Surrogate-model predictions

Formula, Method, Remark, Work of separation [J/m²]
SrPd₂ (111)/Ca (110) junction, surrogate r2SCAN+rVV10, -, 1.81
HfTe₂ (0001)/CaAg (010) junction, surrogate r2SCAN+rVV10, -, 1.03
P-31m Ta2N(10-10) on Fd-3m LaRu2(110), surrogate r2SCAN+rVV10, -, 4.17
Fd-3m PrMg2(111) on Fd-3m ZnGa2O4(111), surrogate r2SCAN+rVV10, this method failed a lab check: work of separation, 3.32
Pnma YCuS2(100) on I-42m Cu2HgSiTe4(001), surrogate r2SCAN+rVV10, -, 0.49
TiSi (210)/SiO₂ (001) (I4̄2d) junction, surrogate r2SCAN+rVV10, this method failed a lab check: work of separation, 2.03
ZrSi₂ (010)/CuBSe₂ (110) junction, surrogate r2SCAN+rVV10, this method failed a lab check: work of separation, 1.65
P4mm BaTiO3(110) on F-43m BAs(110), surrogate r2SCAN+rVV10, -, 1.52